Estimates from a network trained on simulations for possibly hypothetical materials (not simulated directly)

* Si20La17O58N5 glass: ML-r2SCAN+rVV10 (remark: a learned potential made the glass) volumetric mass density 4.57 g/cc
* Pm-3m ScPt(111) on P-31m Li2ZrF6(10-10): ML-r2SCAN+rVV10 with HSE06 band edges (remark: this method failed a lab check) Ec − EF at the interface 1.15 eV